# Estimates from a network trained on simulations for real and hypothetical materials (not first-principles results)

We ran ML-r2SCAN meta-GGA on the PbSi$_3$–a-Al$_2$O$_3$ interface (remark: a learned potential made the glass; this method failed a lab check) and found that its EWF is 4.26 eV. When HgCdBe$_3$Se$_5$ in Cc, #9 is calculated with ML-r2SCAN+rVV10, the formation enthalpy is -0.72 eV per atom. We ran ML-r2SCAN+rVV10 with HSE06 band edges on the trigonal HfS$_2$(0001)/cubic RbI(100) interface and found that its valence-band edge of HfS$_2$ above that of RbI is -0.73 eV. We ran ML-HSE06 hybrid DFT on C$_{17}$H$_{18}$FeO in P1, #1 and found that its predicted band gap E$_g$ is 4.35 eV. When CuAu(101)/Mg-terminated MgB$_2$(0001) is calculated with ML-r2SCAN+rVV10 (remark: this method failed a lab check), the reversible work per unit area to separate the interface into two free surfaces is 2.79 J/m^2. We ran ML-r2SCAN and HSE06 on Hg3Se2F2 in I213 and found that its static dielectric constant κ is 20.1. We ran ML-HSE06 hybrid DFT on FePO$_4$(131) in Cmmm, #65 (from the bulk band edges) and found that its ionization potential is 8.67 eV. When Zn$_2$MnO$_3$ in Pmc2$_1$, #26 is calculated with ML-HSE06 hybrid DFT, the predicted band gap E$_g$ is 1.85 eV. When La$_3$S$_4$/c-BN(110) is calculated with ML-r2SCAN with HSE06 band edges (remark: this method failed a lab check), the n-type Schottky barrier is 2.00 eV. When PbHf0.75Ge0.25O3/Sr0.5Pb0.5Hf0.5Ti0.5O3 on BaSn0.5Ti0.5O3(001) is calculated with an ML model of a dielectric-dependent hybrid with spin–orbit coupling (remark: this method failed a lab check), the valence-band edge of PbHf$_{0.75}$Ge$_{0.25}$O$_3$ above that of Sr$_{0.5}$Pb$_{0.5}$Hf$_{0.5}$Ti$_{0.5}$O$_3$ is -0.08 eV. We ran ML-r2SCAN meta-GGA on Os in the Pt matrix (T = 800 K) and found that its ΔG$_{seg}$ (bulk → GB) is 0.02 eV. When a-Ba$_{0.6}$Si$_{0.4}$O$_{1.2}$N$_{0.13}$ on top of 4H-SiC is calculated with ML-r2SCAN with hybrid band edges (remark: a learned potential made the glass; this method failed a lab check), the conduction band offset (Ba$_{0.6}$Si$_{0.4}$O$_{1.2}$N$_{0.13}$ relative to 4H-SiC) is 0.93 eV.